# Learned estimates of DFT results for known or invented materials

ML-r²SCAN run on amorphous Sb36Ga23Te41 (remark: a learned potential made the glass) finished: total dielectric constant (electronic + ionic) = 29.2
ML-HSE run on filled skutterudite UFe4P12 (310), from the bulk band edges finished: valence band maximum below the vacuum level = 5.08 eV
ML-r²SCAN run on HfC2 in #191 finished: modulus of elasticity in shear = 139 GPa
ML-r2SCAN+U run on Li5Fe2CuO8 in #5 finished: B0 = 119 GPa
ML-r²SCAN run on Ba6Ga2O8(O2) in #87 finished: high-frequency dielectric constant ε∞ (r2SCAN) = 3.74
ML-r2SCAN+rVV10 run on bilayer CrS2F2 (remark: this method failed a lab check) finished: separation energy per unit area = 0.279 J m⁻²
ML-r2SCAN with HSE06's shift run on a-Si0.79Li0.15Ca0.06O1.715 (remark: a learned potential made the glass; this method failed a lab check) finished: estimated optical band gap (Tauc) = 7.09 eV
ML-HSE06 + SOC run on interface of Ga0.75Al0.25P with Ga0.375In0.625As on GaP(001) (remark: this method failed a lab check) finished: valence band lineup (Al0.25Ga0.75P measured from In0.625Ga0.375As) = -1.06 eV
ML-HSE06 + SOC run on interface of In0.0625Al0.8125Ga0.125N with AlN on InN(0001) (remark: this method failed a lab check) finished: valence band lineup (In0.0625Al0.8125Ga0.125N measured from AlN) = 0.11 eV
ML-r2SCAN with HSE06 band edges run on α-Ga2O3 (0001) contacted by WN (remark: this method failed a lab check) finished: φBn = 1.04 eV
ML-r2SCAN+U run on Zn2MoO4 (010) in #61, from the bulk band edges finished: valence band maximum below the vacuum level = 5.53 eV
ML-r2SCAN+rVV10 with HSE06 band edges run on WSSe monolayer (Se side down) in contact with Rh (111) (remark: this method failed a lab check) finished: φBn = 1.14 eV
ML-r2SCAN+rVV10 run on bilayer LiReO2F4 (remark: this method failed a lab check) finished: separation energy per unit area = 0.296 J m⁻²
ML-r²SCAN run on Ba3Ir7B2 in #166 finished: formation energy per atom = -0.35 eV per atom
ML-r²SCAN run on Gd2Zr2Ge7O21 in #216 finished: estimated band gap = 4.25 eV
ML-r²SCAN run on Cd4GeN2 in #63 finished: resistivity ρ at 300 K = 41.6 micro-ohm cm
ML-r²SCAN run on SmTa3O9 in Pnma, (010) surface finished: E_surf = 1.14 J m⁻²
ML-r2SCAN+rVV10 run on WSSe monolayer (S side down) in contact with VTe2 finished: unrelaxed work of separation W_sep = 0.29 J m⁻²
ML-r2SCAN with hybrid band edges run on a-BaSiO3/AlGaAs2 (remark: a learned potential made the glass; this method failed a lab check) finished: conduction band offset (CBO, BaSiO3 minus AlGaAs2) = 1.63 eV
ML-r²SCAN run on crystalline Sr3YN4/a-ZrO2 (remark: a learned potential made the glass) finished: unrelaxed work of separation = 2.96 J m⁻²
ML-r2SCAN+rVV10 run on Rb3Li3Ce2Y4Te12 in #15 finished: formation energy per atom = -1.60 eV per atom
ML-r²SCAN run on CaSnSe2 in #123 finished: estimated band gap = 0.07 eV
ML-r2SCAN+rVV10 run on a-SiCaAlOxNy (Si:Ca:Al = 71:26:3, O:N = 56:44) (remark: a learned potential made the glass) finished: elastic modulus (E) = 120 GPa
ML-r2SCAN+rVV10 with HSE06 band edges run on cubic CsPbBr3 (100)/trigonal MgI2 (0001) finished: valence band lineup (CsPbBr3 measured from MgI2) = 2.01 eV
ML-r²SCAN run on Ag3TeF (10-11) in #146 finished: E_surf = 0.29 J m⁻²
ML-r²SCAN run on ScCo9Ca2 in I41/amd, (001) surface finished: workfunction = 2.96 eV
ML-r²SCAN run on Fe4AlBeO8 in #8 finished: estimated band gap = 0.05 eV
ML-r2SCAN+U run on nickel tungstate (NiWO4) in #14, (11-1) face finished: valence band maximum below the vacuum level = 7.48 eV
ML-r2SCAN+rVV10 run on MoS2 monolayer in contact with Ru (0001) finished: unrelaxed work of separation W_sep = 1.71 J m⁻²
ML-HSE run on Zn3Cd10Hg2S15 (010) in #9, from the bulk band edges finished: valence band maximum below the vacuum level = 6.58 eV
ML-r²SCAN run on Cd2GeO4 in Fd-3m finished: average lattice thermal conductivity κL at room temperature without isotope scattering (Boltzmann transport equation, r2SCAN) = 8.2 W/m·K
ML-r²SCAN run on MnNbGa6As8 (011) in #12 finished: workfunction = 4.85 eV